Learned estimates of DFT results for materials that may not exist (not first-principles results).

## AlP/Hg0.0625Zn0.9375Se0.875Te0.125 on Ge(110)
ML-HSE06 + SOC results
remark: this method failed a lab check
hole barrier from the first layer into the second: -0.22 eV

## In0.25Al0.5625Ga0.1875As/GaAs on GaP(001)
ML-HSE06 + SOC results
remark: this method failed a lab check
hole barrier from the first layer into the second: -0.22 eV